According to ML-r2SCAN+rVV10, B-H glass (37 at.% H, balance B, mass density 1.748 g cm⁻³) (remark: a learned potential made the glass) has a formation energy of 0.07 eV/atom.
At the ML-r2SCAN+rVV10 level, Mg0.28C0.46O0.06H0.2 glass (mass density 2.217 g cm⁻³) (remark: a learned potential made the glass) shows a formation energy of -0.29 eV/atom.
At the ML-r2SCAN+rVV10 level, Mo0.56N0.44 glass (mass density 2.757 g cm⁻³) (remark: a learned potential made the glass) shows a formation energy of -0.15 eV/atom.
According to ML-r2SCAN+rVV10, Al0.84Hf0.08Nb0.08O1.62 glass (remark: a learned potential made the glass) has a formation energy of -3.24 eV/atom.